crystal, space group, case, theory, remark, result
Si0.79B0.21O1.52N0.25 glass, -, -, ML-r²SCAN, a learned potential made the glass, static dielectric constant 4.10
monolayer GaS on Ti(10-10), -, -, ML-r2SCAN+rVV10 with HSE06 band edges, this method failed a lab check, electron barrier 1.75 eV
Cu5FeO4, P-1, -, ML-HSE, -, predicted band gap 1.73 eV
BaF2(111) (fluorite type)–La(111) interface, -, -, ML-r2SCAN+rVV10 with HSE06 band edges, -, electron barrier 1.68 eV
La0.51Si0.26Mg0.23O0.76N0.51 glass, -, -, an ML model of a learned potential, -, density 5.02 g/cm³
amorphous Hf60As18Nb14Ta8 oxide, -, -, ML-r2SCAN+rVV10, a learned potential made the glass, density 7.49 g/cm³
Hf3Pt4Al2, C2/m, (310) surface plane, ML-r2SCAN+rVV10, -, surface energy 2.00 J/m²
BaCd2Y6Se12, P-6, -, ML-r²SCAN, -, hole mass 1.16 m_e